Estimated by a model fitted to DFT

## lead(001)/corundum-structured indium oxide (11−20)
ML-r2SCAN+rVV10 results
remark: this method failed a lab check: a work of adhesion's change between two substrates
work of separation: 0.8 J/m²

## Cu3Au-type NbIr<sub>3</sub>(111)/cubic Sc<sub>3</sub>InN(111)
ML-r2SCAN+rVV10 results
work of separation: 4.4 J/m²

## R-3m LiRhO2(0001) on P-3m1 Rb2PtC2(10-10)
ML-r2SCAN+rVV10 results
work of separation: 1.1 J/m²

## tetragonal titanium trialuminide (101)/rhombohedral gallium oxide (0001)
ML-r2SCAN+rVV10 results
remark: this method failed a lab check: work of separation
work of separation: 2.3 J/m²

## cubic Cu<sub>3</sub>Au(111)/orthorhombic IrGe(101)
ML-r2SCAN+rVV10 results
work of separation: 2.8 J/m²

## P63mc ZnS(0001)A [4H polytype] on P63/mmc WSe2(0001)
ML-r2SCAN+rVV10 results
work of separation: 0.2 J/m²

## Pnma HfSi(210) on Pnnm InS(010)
ML-r2SCAN+rVV10 results
remark: this method failed a lab check: work of separation
work of separation: 1.6 J/m²

## L12 TmIn<sub>3</sub>(110)/trigonal tin disulfide (0001)
ML-r2SCAN+rVV10 results
remark: this method failed a lab check: work of separation
work of separation: 1.4 J/m²

## cubic lithium chloride (100)/orthorhombic ScAlN<sub>2</sub>(100) [wurtzite (11-20)]
ML-r2SCAN+rVV10 results
work of separation: 0.7 J/m²

## hexagonal Zr<sub>5</sub>Si<sub>3</sub>(0001)/orthorhombic dicesium trisulfide (110)
ML-r2SCAN+rVV10 results
remark: this method failed a lab check: work of separation
work of separation: 1.5 J/m²

## cobalt(0001)/palladium monosilicide (111)
ML-r2SCAN+rVV10 results
remark: this method has passed no lab check, and failed one on pairs that react
work of separation: 3.4 J/m²

## lanthanum(001)/barium sulfate (100)
ML-r2SCAN+rVV10 results
remark: this method failed a lab check: a work of adhesion's change between two substrates
work of separation: 0.9 J/m²

## CaCu5-type ThIr<sub>5</sub>(11-21)/tetragonal germanium dioxide (101)
ML-r2SCAN+rVV10 results
remark: this method failed a lab check: work of separation
work of separation: 2.4 J/m²

## tetragonal CoPt(001)/antifluorite dirhodium phosphide (111)
ML-r2SCAN+rVV10 results
work of separation: 3 J/m²

## marcasite-type osmium diantimonide (010)/cubic potassium chloride (100)
ML-r2SCAN+rVV10 results
work of separation: 0.2 J/m²

## orthorhombic Cu<sub>3</sub>Sn(001)/hexagonal scandium diboride (0001)
ML-r2SCAN+rVV10 results
work of separation: 3 J/m²

## tetragonal pentamolybdenum trisilicide (100)/sillenite-type Bi<sub>12</sub>GeO<sub>20</sub>(100)
ML-r2SCAN+rVV10 results
remark: this method failed a lab check: work of separation
work of separation: 1.6 J/m²

## hexagonal Nb<sub>4</sub>AlC<sub>3</sub>(0001)/tetragonal Zr<sub>3</sub>Ge(100)
ML-r2SCAN+rVV10 results
work of separation: 3.5 J/m²

## Pm-3m TbZn(110) on R-3c Al2O3(01-12)
ML-r2SCAN+rVV10 results
remark: this method failed a lab check: work of separation
work of separation: 1.6 J/m²

## P42/mnm MgF2(100) on P4/nmm BiOF(001)
ML-r2SCAN+rVV10 results
work of separation: 0.6 J/m²

## I4/mcm W2B(101) on I4/mmm Hf3Te2(001)
ML-r2SCAN+rVV10 results
work of separation: 1.4 J/m²

## P6/mmm MgB2(10-11) on I4/mmm TiH2(101)
ML-r2SCAN+rVV10 results
work of separation: 2.3 J/m²

## orthorhombic Ba<sub>2</sub>ZnBi<sub>2</sub>(010)/tetragonal Zr<sub>3</sub>GeO<sub>8</sub>(001)
ML-r2SCAN+rVV10 results
work of separation: 0.8 J/m²

## I4/mmm Pt2Si(101) on Fd-3m YPt2(111)
ML-r2SCAN+rVV10 results
work of separation: 3.3 J/m²

## Fm-3m La(111) on Immm LiC(101)
ML-r2SCAN+rVV10 results
remark: this method failed a lab check: work of separation
work of separation: 1.3 J/m²

## Pm-3m ZrIr3(111) on Pm-3n Cr3Si(111)
ML-r2SCAN+rVV10 results
work of separation: 5 J/m²

## cubic nickel monoaluminide (111)/cubic calcium(111)
ML-r2SCAN+rVV10 results
work of separation: 2.9 J/m²

## tetragonal TiGa<sub>3</sub>(112)/orthorhombic silver(III) oxide (010)
ML-r2SCAN+rVV10 results
remark: this method failed a lab check: work of separation
work of separation: 6.6 J/m²

## wolframite-type zinc tungstate (010)/B1 magnesium oxide (100)
ML-r2SCAN+rVV10 results
work of separation: 0.6 J/m²

## cubic YIr<sub>2</sub>(100)/kesterite-type Cu<sub>2</sub>ZnGeTe<sub>4</sub>(001)
ML-r2SCAN+rVV10 results
remark: this method failed a lab check: work of separation
work of separation: 2.4 J/m²

## Fd-3m LiGa(100) on Pm-3m TiRu(100)
ML-r2SCAN+rVV10 results
work of separation: 4.1 J/m²

## Pnnm Zr2Se(110) on I4/mmm SrO2(001)
ML-r2SCAN+rVV10 results
remark: this method failed a lab check: work of separation
work of separation: 5.8 J/m²